crystal, space group, system, functional, remark, result
V2C/AlSb (110) metal-semiconductor junction, -, -, ML-r2SCAN meta-GGA, -, γ_int 1.47 J m⁻²
Hf3Ba4O10, I4/mmm, "lanthanum substituting for barium (LaBa), in the growth limit that most favours this defect", ML-r2SCAN with HSE06 band edges, further charges may be stable, defect formation energy at mid-gap -1.20 eV
NaGaGe2As4, I-42m, -, ML-r2SCAN meta-GGA, -, bulk modulus B0 50.9 GPa
Sn (100)/ZrO2-terminated cubic perovskite-structured BaZrO3 (001) interface, -, -, ML-r2SCAN+rVV10, this method failed a lab check, work of interfacial separation per unit area 0.66 J m⁻²
LiCuZnGaTe4, I-4, (102) surface, ML-r2SCAN+rVV10, -, surface energy per unit area 0.47 J m⁻²
junction between InAs1−xSbx (x = 0.0625) and In0.8125Al0.1875As0.75Sb0.25 on a (001) In0.75Al0.25As substrate, -, -, ML-HSE06 + SOC, this method failed a lab check, valence-band edge of the first layer above that of the second layer -0.09 eV
Y8AsTe4S3, R-3m, -, ML-r2SCAN+rVV10, -, bulk modulus B0 79 GPa
Pt(111) on LaAlO3(10−14) (rhombohedral perovskite structure), -, -, ML-r2SCAN+rVV10 with HSE06 band edges, -, Schottky barrier height for electrons 2.38 eV
Pb2MgO5(110) surface, Cmcm, -, ML-r2SCAN meta-GGA, -, ionization potential 6.77 eV
Li2Zn2C3, C2/m, (101) surface, ML-RPBE, -, energy of oxygen adsorption with the revised Perdew–Burke–Ernzerhof (RPBE) functional -0.22 eV
amorphous Ta79Si14Zr7 oxide, -, -, ML-r2SCAN meta-GGA, a learned potential made the glass, static relative permittivity 15.8
SnCaAs2, I-42d, calcium on the arsenic site (CaAs), ML-DD-RSH-CAM, further charges may be stable, acceptor level (-/0) above Ev 0.91 eV
TiK2O3(010) surface, Cc, -, ML-r2SCAN meta-GGA, -, ionization potential 3.94 eV
Zn3Al3Cs2H17, Pnma, -, ML-r2SCAN meta-GGA, -, r2SCAN electronic dielectric constant 2.81
CaMn4O6, P21, -, ML-r2SCAN meta-GGA, -, bulk modulus B0 139 GPa
YCo3O6, Cmcm, "Y and Co on each other's sites, charge: 0", ML-r2SCAN meta-GGA, -, swap energy ΔE_swap for two nearby atoms 3.90 eV
SnNa6Cl8, Fm-3m, -, ML-r2SCAN meta-GGA, -, predicted band gap 3.78 eV
PtSrBaO3, C2/m, -, ML-r2SCAN meta-GGA, -, predicted band gap 0.79 eV
GaRbO2, R-3m, -, ML-r2SCAN meta-GGA, -, ε∞ 3.67
crystalline Nb3MoN4 gate electrode on a-HfSiO4, -, -, ML-r2SCAN meta-GGA, a learned potential made the glass; this method failed a lab check, effective metal work function 4.04 eV
LaGa2/GaSb (100) metal-semiconductor junction, -, -, ML-r2SCAN with HSE06 band edges, this method failed a lab check, Schottky barrier height for electrons 0.15 eV
glassy (Ta2O5)0.333(ZrO2)0.333(Nb2O5)0.116(SiO2)0.217, -, -, ML-r2SCAN+rVV10, a learned potential made the glass, material density 5.83 g/cm³
CsAg2GeBiS5, Cm, -, ML-r2SCAN meta-GGA, -, bulk modulus B0 29.1 GPa
amorphous N54Hf27Ta19 oxide, -, -, ML-r2SCAN with HSE06's shift, a learned potential made the glass; this method failed a lab check, predicted optical band gap (Tauc) 4.27 eV